Properties predicted by machine learning for known or invented materials

crystal & space group & method & result \\
\hline
ML PtS2 supported on TiSe2 & - & ML-r²SCAN+rVV10 & rigid work of separation 0.29 J m⁻² \\
orthorhombic Ag1 Al1 Ba2 S4 & Pmn2_1, No. 31 & ML-r²SCAN & compression modulus 44.9 GPa \\
amorphous Se63Ti37 oxynitride with 39% N & - & an ML model of a learned potential & density ρ 4.16 g cm⁻³ \\
ML Bi2Se3 supported on RuO2 (110) & - & ML-r²SCAN+rVV10 & rigid work of separation 0.40 J m⁻² \\